Estimates, from a fitted model

Each compound, then its ML-estimated average volume per atom [Å³/atom]
Fe₂Li₃K₃F₁₂: 13.57
HgMn₇O₇.₂S₄.₈: 15.89
HgNaCl4O12: 15.22
Al₂NaC₄: 12.24
Tb4FeSb2Se10: 24.2
Mo₆HfK₈S₂₄ (P2₁/c, No. 14): 26.3
SbH₄NI₆ (C2/c, No. 15): 28.0
PO₂H₆: 9.74
CuCs: 41.7
CuFe₂H₄Cl₂O₄: 11.92
CdPd2Si: 15.24
IrH₆O₂SeBr₃: 15.70
Cd₂HoF₇: 13.00
Zn₁₃Ce: 16.05
Be₄Ru₂O₉H₂ (Cmc2₁, No. 36): 8.89
CrTl₂H₂Cl₅O: 21.9